film of cubic TiRu(110) on cubic CsAu(110) / ML-r²SCAN+rVV10 with HSE06 band edges (remark: this method failed a lab check) / n-type SBH: -0.18 eV
film of cubic YZn(100) on tetragonal FeGa3(001) / ML-r²SCAN+rVV10 with HSE06 band edges (remark: this method failed a lab check) / n-type SBH: 0.47 eV
film of hexagonal TaB2(10-11) on cubic SrS(100) / ML-r²SCAN+rVV10 with HSE06 band edges (remark: this method failed a lab check) / n-type SBH: 1.01 eV
film of face-centered cubic Pt(100) on orthorhombic In4Se3(010) / ML-r²SCAN+rVV10 with HSE06 band edges (remark: this method failed a lab check) / n-type SBH: 0.18 eV